Note: every value here is a machine-learned estimate of the named method's result; none was calculated or measured. Some random noise has been added.

The entry for the Cr(110)/NiGe(210) boundary decorated with S impurities at 4.0e14 cm⁻² (remark: this method has passed no lab check, and failed one on pairs that react) records the ML-r2SCAN+rVV10 relaxed separation energy per unit area as 1.8 J/m^2.
We report the ML-r2SCAN+rVV10 work of separation (relaxed separated slabs minus the joined interface, per unit area, with the impurity on its preferred side) for a layer of Fe(110) on a substrate of MgSiN2(100) with 0.55 ML of H sandwiched between them (remark: this method failed its lab check) as 1.81 J/m^2.
[ML-HSE06] The binding energy of the added interstitial for the complex formed when interstitial Li joins a vacancy with two C on neighbouring lattice sites in diamond cubic Si (Fd-3m) (remark: all defects neutral) is 2.6 eV.
Modelling the nearest-neighbour pair of N substituting for S and a single N atom replacing S in 1L-MoS2 with ML-HSE06, one finds that the binding energy (neutral pair relative to its separate neutral parts, positive if bound) is 0.9 eV.
Based on ML-HSE06, the interstitial trapping energy for the complex formed when one Pt atom in an interstitial position joins the dopant-decorated vacancy InV in diamond-cubic germanium (Fd-3m) (remark: all defects neutral) is estimated at about 3.18 eV.
ML-HSE06 | a vacancy of N next to Bi on Si's site in Si2N2O (Cmc21) | binding energy (positive if they attract) (between neutral defects) | 6.4 eV
This section concerns the F(N)–W(B) pair in BN (F-43m, #216), whose binding energy (positive if they attract) (between neutral defects) in ML-HSE06 is about 0.2 eV.
In the ML-HSE06 description of the Zr interstitial complexed with substitutional Sc on the Si site (Zr_i–Sc_Si) in zinc-blende SiGe (ordered arrangement of the alloy atoms), the Eb (> 0 is attractive) for neutral pair from neutral constituents is 2.40 eV.
For a platinum interstitial defect next to a ruthenium interstitial defect in α-Ge, the complex binding energy (neutral defects, positive = bound) at the ML-HSE06 level of theory is 1.0 eV.
